# Learned estimates of DFT results (not calculations)

Within ML-r²SCAN, monoclinic Rb2Ba3O6 in #12 is found to have a modulus of elasticity of 56 GPa. Within ML-r²SCAN, monoclinic Sr2Bi2O2Se3 in #12 (temp. 300 K) is found to have a median group velocity of heat-carrying phonons of 1.63 km s⁻¹. monoclinic ZrBe6Cd9NiTeO21 in #12 was studied in ML-r²SCAN, where its zero-point energy equals 71.8 meV per atom. Within ML-r²SCAN, orthorhombic AcNiH3 in #63 is found to have an abs((N_↑ − N_↓)/(N_↑ + N_↓)) at EF of 1.5 %. Within ML-HSEsol, trigonal SrTiTeO6 in #149 is found to have an estimated Eg^SOC of 4.27 eV. Within ML-r²SCAN, orthorhombic CuPbIrS4 in #74 is found to have an estimated volume deformation potential of the minimum direct band gap of -0.67 eV. Hf4GaN2Au in P-6m2 was studied in ML-r²SCAN, where its interband imaginary permittivity ε″ at 2 eV equals 18.4. orthorhombic Nb5Ir7 in #25 was studied in ML-r²SCAN, where its bulk modulus −V(∂P/∂V) equals 281 GPa. Within ML-r2SCAN+U, monoclinic ScGa2WO6 in #15 (temp. 300 K) is found to have a phonon frequency at which cumulative κ_lat reaches 90% of the total of 143 1/cm. Within ML-r²SCAN, orthorhombic SiGaMn2 in #51 is found to have a dip reflectivity R_dip of 48.2 %. tetragonal ZnAl2GeAs4 in #121 was studied in ML-HSE06+D3, where its estimated Eg^SOC equals 1.48 eV. Within ML-r2SCAN+rVV10 with HSE06 band edges, RbNdSe2(10-11) on top of Sb2S3(100) (remark: 4f levels left out) is found to have a conduction-band edge of RbNdSe2 above that of Sb2S3 of 0.76 eV.